Neither calculated nor measured, every value below is a machine-learned model's estimate of what the named method would find. Some random noise has been added.

Based on surrogate r2SCAN, the relaxed separation work (lower of the values for leaving the impurity on the film or on the substrate) for Sn(100) bonded to Ti-ended Ti3SiC2(0001) (312 MAX structure) with 1.1e15 atoms/cm² of B in between (remark: not checked against measurements) is estimated at 2.03 J/m².
For Mo(110) on matlockite-type LaOCl(001) with 5.9 atoms of C per square nanometre between them (remark: this method failed a lab check: a work of adhesion's change between two substrates), the surrogate r2SCAN+rVV10 relaxed work of adhesion is 0.5 J/m².
If surrogate r2SCAN is used for the Cr(110)/FeB-type TiB(210) interface with C at an areal density of 3.8 nm^-2 (remark: not checked against measurements), the resulting work of adhesion (energy per area to part the interface into relaxed surfaces, leaving the impurity where the energy is lower) is 4.3 J/m².
When the W(110)/SiO2(0001) (quartz structure) stack with S at a coverage of 0.55 ML between the layers (remark: this method failed a lab check: a work of adhesion's change between two substrates) is treated with surrogate r2SCAN+rVV10, the relaxed work of adhesion is about 0.32 J/m².
The short answer is that the surrogate r2SCAN+rVV10 impurity-modified work of separation for Ni2Si(210) (Co2Si structure) covered first with Cl at a dose of 1.4e15 cm^-2 and then with Os(0001) (remark: this method has passed no lab check, and failed one on pairs that react) is 2.1 J/m².
Evaluating the separation energy per unit area (after relaxation, impurity kept on the side that minimizes the energy) for CeO2(111) (fluorite structure) covered first with B at a dose of 4.5e14 cm^-2 and then with In(101) (remark: this method failed a lab check: a work of adhesion's change between two substrates) with surrogate r2SCAN+rVV10 gives about 1.0 J/m2.
Property: relaxed work of adhesion; system: the Cu(001)/ZrO2-ended BaZrO3(001) (cubic perovskite structure) boundary decorated with 6.8 B atoms per square nanometre (remark: this method failed a lab check: a work of adhesion's change between two substrates); surrogate r2SCAN+rVV10 value: about 1.91 J/m2.
The work of separation (relaxed separated slabs minus the joined interface, per unit area, with the impurity on its preferred side) obtained with surrogate r2SCAN+rVV10 for the Ir(111)-on-tetragonal zirconia-type HfO2(101) interface carrying Zr at 6.7 atoms per nm² (remark: this method failed a lab check: a work of adhesion's change between two substrates) is 2.0 J/m2.
The short answer is that the surrogate r2SCAN+rVV10 interfacial work of separation (both surfaces relaxed, impurity retained by the one that binds it more strongly) for Ag(111) deposited over a sheet density of 1.4e15 H atoms per cm² on Co2Si-type Ni2Si(210) (remark: this method has passed no lab check, and failed one on pairs that react) is 1.33 J/m2.
Note on HfO2(-111) (baddeleyite structure) coated with Ni(001), with an amount of O equivalent to 1/3 ML at the boundary (remark: not checked against measurements): work of separation with surrogate r2SCAN is 0.9 J/m².
The surrogate r2SCAN work of adhesion (energy per area to part the interface into relaxed surfaces, leaving the impurity where the energy is lower) for Zn(0001) bonded to CrB-type TaB(111) with S at a dose of 2.5e14 cm^-2 in between (remark: not checked against measurements) is 1.43 J/m².
Method: surrogate r2SCAN+rVV10; property: work of separation; structure: the Ag(111)/W5Si3-type Mo5Si3(101) junction incorporating an amount of Mg equivalent to 0.40 ML (remark: this method has passed no lab check, and failed one on pairs that react); value: 2.0 J/m2.
